# Output of a DFT surrogate for materials that may not exist (not first-principles results)

formula & theory & remark & hole barrier from the first layer into the second [eV] \\
\hline
Ga0.625In0.375As/ZnTe interface, pseudomorphic on GaAs(001) & ML-HSE06 + spin-orbit coupling & this method failed a lab check & -0.21 \\
In0.9375Al0.0625As0.9375Sb0.0625/Ga0.375Al0.625Sb interface, pseudomorphic on InP(001) & ML-HSE06 + spin-orbit coupling & this method failed a lab check & -0.43 \\
MgSe/AlSb interface, pseudomorphic on CdS0.5Se0.5(001) & ML-HSE06 + spin-orbit coupling & this method failed a lab check & -2.27 \\
InAs/Al0.6875Ga0.3125As0.4375Sb0.5625 interface, pseudomorphic on InP(001) & ML-HSE06 + spin-orbit coupling & this method failed a lab check & -0.03 \\
GaSb0.5625As0.4375/In0.25Al0.125Ga0.625As0.1875Sb0.8125 interface, pseudomorphic on InAs(001) & ML-HSE06 + spin-orbit coupling & this method failed a lab check & 0.00 \\
Ga0.9375In0.0625As/ZnTe0.6875Se0.3125 interface, pseudomorphic on GaAs(110) & ML-HSE06 + spin-orbit coupling & this method failed a lab check & -0.03 \\
In0.3125Ga0.6875As0.875Sb0.125/Ga0.125Al0.875As interface, pseudomorphic on GaAs(001) & ML-HSE06 + spin-orbit coupling & this method failed a lab check & 0.85 \\
Ga0.75In0.25N/Ga0.9375In0.0625N interface, pseudomorphic on GaN(10−10) & ML-HSE06 + spin-orbit coupling & this method failed a lab check & 0.18 \\
CdSe/In0.8125Ga0.1875As on GaSb(001) & ML-HSE06 + spin-orbit coupling & this method failed a lab check & -0.83 \\
Al0.4375In0.5625P/Ga0.0625Al0.9375P interface, pseudomorphic on InP(001) & ML-HSE06 + spin-orbit coupling & this method failed a lab check & 0.01 \\
In0.9375Ga0.0625As0.9375Sb0.0625/In0.4375Al0.375Ga0.1875As0.5P0.5 interface, pseudomorphic on InP(001) & ML-HSE06 + spin-orbit coupling & this method failed a lab check & 0.52 \\
In0.125Ga0.875As0.8125P0.1875/Mg0.25Zn0.75Se interface, pseudomorphic on AlAs0.1875P0.8125(001) & ML-HSE06 + spin-orbit coupling & this method failed a lab check & 1.09 \\
Hg0.375Cd0.125Mg0.5S/Ge0.71875Si0.28125 interface, pseudomorphic on Si0.25Ge0.75(001) & ML-HSE06 + spin-orbit coupling & this method failed a lab check & -1.65 \\
Ge0.75Si0.25/ZnTe0.5S0.5 interface, pseudomorphic on GaP(110) & ML-HSE06 + spin-orbit coupling & this method failed a lab check & 0.87 \\
CdSe0.5625S0.4375/Ge0.34375Si0.65625 interface, pseudomorphic on Hg0.6875Zn0.3125Se(001) & ML-HSE06 + spin-orbit coupling & this method failed a lab check & -1.26 \\
In0.625Al0.375As0.75Sb0.25/Hg0.5625Cd0.4375Se0.9375Te0.0625 on ZnTe(001) & ML-HSE06 + spin-orbit coupling & this method failed a lab check & 0.36 \\
Ge/Sn0.03125Si0.96875 interface, pseudomorphic on Si0.25Ge0.75(001) & ML-HSE06 + spin-orbit coupling & this method failed a lab check & 0.62 \\
In0.3125Al0.6875As0.5625Sb0.4375/Al0.1875In0.8125As interface, pseudomorphic on In0.875Al0.125As(001) & ML-HSE06 + spin-orbit coupling & this method failed a lab check & 0.16 \\
In0.5Al0.125Ga0.375As/In0.375Al0.625As0.75P0.25 interface, pseudomorphic on InP(001) & ML-HSE06 + spin-orbit coupling & this method failed a lab check & 0.26 \\
In0.5Ga0.5As0.9375Sb0.0625/InP on GaSb(001) & ML-HSE06 + spin-orbit coupling & this method failed a lab check & 0.43 \\
Al0.9375Ga0.0625As/Hg0.6875Mg0.3125Se on Zn0.375Cd0.625Se(001) & ML-HSE06 + spin-orbit coupling & this method failed a lab check & 0.20 \\
In0.125Al0.1875Ga0.6875Sb/Al0.4375In0.5625As interface, pseudomorphic on GaAs(001) & ML-HSE06 + spin-orbit coupling & this method failed a lab check & 1.19 \\
Ge/GaSb0.6875P0.3125 interface, pseudomorphic on Si0.75Ge0.25(001) & ML-HSE06 + spin-orbit coupling & this method failed a lab check & -0.14 \\
Sn0.125Ge0.875/Sn0.03125Ge0.96875 interface, pseudomorphic on Si0.75Ge0.25(001) & ML-HSE06 + spin-orbit coupling & this method failed a lab check & 0.19 \\